Estimates for ideal, clean interfaces

formula & functional & remark & work of separation W$_{sep}$ [J/m^2] \\
\hline
tetragonal NbAs (001)/L12 VRh$_{3}$ (110) & surrogate r²SCAN+rVV10 & - & 4.6 \\
I-43m Pd16S7(110) on Fd-3m TiW(110) [bcc (110)] & surrogate r²SCAN+rVV10 & - & 4.3 \\
hexagonal Ti (0001)/orthorhombic CaAg (001) & surrogate r²SCAN+rVV10 & - & 2.3 \\
cubic VH$_{2}$ (110)/cubic LaZn (110) & surrogate r²SCAN+rVV10 & - & 2 \\
orthorhombic IrSi (011)/cubic MgS (100) & surrogate r²SCAN+rVV10 & this method failed a lab check: work of separation & 1 \\
β-Ta$_{2}$N (10$\bar{1}$0)/fcc Co (110) & surrogate r²SCAN+rVV10 & - & 3.9 \\
orthorhombic CuTe (001)/hexagonal Cr$_{2}$AlC (0001) & surrogate r²SCAN+rVV10 & - & 2.2 \\
ReO$_{3}$ (110)–Li (110) interface & surrogate r²SCAN+rVV10 & this method has passed no lab check, and failed one on pairs that react & 2.5 \\
1T-PdTe$_{2}$ (0001)/rhombohedral RbHoS$_{2}$ (0001) & surrogate r²SCAN+rVV10 & this method failed a lab check: work of separation & 0.3 \\
Pbcn W2C(010) on Pm-3m ScAl3(111) & surrogate r²SCAN+rVV10 & - & 4.1 \\
orthorhombic CoGe$_{2}$ (110)/orthorhombic FeSe$_{2}$ (010) & surrogate r²SCAN+rVV10 & this method failed a lab check: work of separation & 1.5 \\
orthorhombic TiGe$_{2}$ (010)/hexagonal Cr$_{2}$AlC (0001) & surrogate r²SCAN+rVV10 & - & 4.2 \\